{"formula": "amorphous As19Sb9Te60Se12", "xc": "ML-HSE06", "remark": "a learned potential made the glass", "predicted gap without tail states [eV]": 1.29}
{"formula": "amorphous 75.8TeO2·12.4Al2O3·11.8La2O3", "xc": "ML-HSE06", "remark": "a learned potential made the glass", "predicted gap with tail states [eV]": 3.86}
{"formula": "amorphous 90.7SiO2·9.3Y2O3", "xc": "ML-r2SCAN", "remark": "a learned potential made the glass", "predicted gap with tail states [eV]": 4.86}
{"formula": "amorphous 69SiO2·31TiO2", "xc": "ML-r2SCAN", "remark": "a learned potential made the glass", "predicted gap with tail states [eV]": 3.50}
{"formula": "amorphous Si60Al31Y9 oxynitride with 5% N", "xc": "ML-r2SCAN", "remark": "a learned potential made the glass", "predicted gap with tail states [eV]": 4.15}
{"formula": "amorphous Ga5Ge34Si16Se45", "xc": "ML-r2SCAN+D3", "remark": "a learned potential made the glass", "predicted gap without tail states [eV]": 1.48}
{"formula": "amorphous Al28Ga16As27Te16Se13", "xc": "ML-HSE06", "remark": "a learned potential made the glass", "predicted gap without tail states [eV]": 2.17}
{"formula": "amorphous Sb51La49 oxynitride with 29% N", "xc": "ML-r2SCAN", "remark": "a learned potential made the glass", "predicted gap with tail states [eV]": 2.42}
{"formula": "amorphous Sb54Ta27Y19 oxide", "xc": "ML-r2SCAN", "remark": "a learned potential made the glass", "predicted gap with tail states [eV]": 3.10}
{"formula": "amorphous As6Se94", "xc": "ML-HSE06", "remark": "a learned potential made the glass", "predicted gap without tail states [eV]": 2.21}
{"formula": "amorphous Sb oxynitride with 23% N", "xc": "ML-HSE06", "remark": "a learned potential made the glass", "predicted gap with tail states [eV]": 2.67}
{"formula": "amorphous Ge34As53Te13", "xc": "ML-r2SCAN+D3", "remark": "a learned potential made the glass", "predicted gap without tail states [eV]": 1.16}
{"formula": "amorphous Ti47As36Al17 oxynitride with 14% N", "xc": "ML-r2SCAN", "remark": "a learned potential made the glass", "predicted gap with tail states [eV]": 2.33}
{"formula": "amorphous Si89Mg11 oxynitride with 36% N", "xc": "ML-r2SCAN", "remark": "a learned potential made the glass", "predicted gap with tail states [eV]": 3.58}
{"formula": "amorphous Si0.71Al0.23Ti0.06O1.515N0.247", "xc": "ML-HSE06", "remark": "a learned potential made the glass", "predicted gap with tail states [eV]": 3.79}
{"formula": "amorphous S11Si12As70Se7", "xc": "ML-HSE06", "remark": "a learned potential made the glass", "predicted gap without tail states [eV]": 1.85}